Estimates only: a machine-learned model predicted what each named method would give, and no value below is a calculation or measurement. Some random noise has been added.

Turning to Sb(0001) deposited over an amount of B equivalent to 2.14 ML on wurtzite-type AlN(11-20) (remark: this method failed its lab check), the estimated r2SCAN+rVV10 work of separation after relaxation amounts to about 0.4 J/m2.
For the defect-defect binding energy of the Bi_O substitutional defect and a single Al atom replacing Zr in adjacent positions in the HfZrO4 (Pc) lattice (remark: all defects neutral), estimated HSE06 yields 3.7 eV.
The predicted relaxed work of separation (impurity left on the energetically preferred surface) for B-ended aluminium diboride-type NbB2(0001) coated with CuAu(101), with Si impurities at 1.2e15 cm⁻² at the boundary (remark: not checked against measurements), using estimated r2SCAN, is 1.3 J/m2.
Property: segregation energy per dopant atom; system: P on the Si sublattice located at the SiGe(001)/LuSi boundary (remark: an idealized interface); estimated r2SCAN value: 0.03 eV.
With the estimated HSE06 functional, the defect-pair binding energy for an interstitial Au atom immediately neighbouring an extra Ta atom between lattice sites in SiGe (remark: all defects neutral) works out to 1.0 eV.
Based on estimated HSE06, the pair binding energy (neutral charge states, negative if unbound) for the 1NN complex of a single Ca atom replacing Si with In on the Si sublattice in β-Si3N4 is estimated at 0.0 eV.
Property: binding energy (cost of moving the two defects far apart, all species neutral); system: the first-neighbour pair formed by substitutional Zn on the Si site and the C vacancy in SiC (P63mc); estimated HSE06 value: about 4.6 eV.
Based on estimated HSE06, the neutral-pair binding energy (positive when the pair is more stable than its separate neutral parts) for B at an interstitial site adjacent to one Be atom in place of a host Si atom in SiGe, ordered as zinc blende (the real alloy is random) is estimated at about 2.00 eV.
The estimated r2SCAN best-site segregation energy for ZrSi on Ge(001) with Sb occupying one Ge site at the interface (remark: an idealized interface) is -1.44 eV.
[estimated r2SCAN] The impurity-modified work of separation for Ta(110) on TiB(101) (FeB structure) with H at a coverage of 1/3 ML between them (remark: not checked against measurements) is 5.0 J/m².
Going by estimated HSE06, the pair binding energy for Pd occupying one Zn site and one Zn atom in an interstitial position side by side in wurtzite ZnO (remark: all defects neutral) should be 2.6 eV.
When an extra Ta atom between lattice sites directly beside a single Nb interstitial in ZnSe (F-43m) is treated with estimated HSE06, the pair binding energy (energy of the isolated neutral defects minus that of the neutral pair) is 2.4 eV.
For the TiNi3/Si(111) heterointerface hosting an interstitial Ti atom (remark: an idealized interface), the segregation energy (best interface site versus semiconductor bulk, negative values favour pile-up) expected from estimated r2SCAN is -2.84 eV.
